# Estimates from a network trained on simulations for materials that may not exist

ML-r2SCAN run on TbNi2Ge5 (P-1) finished: density of states at the Fermi level = 0.29 per eV per atom
ML-r2SCAN run on Rh3In (I4/mmm) finished: average interband contribution to Im(ε) in the 800–2500 nm range = 66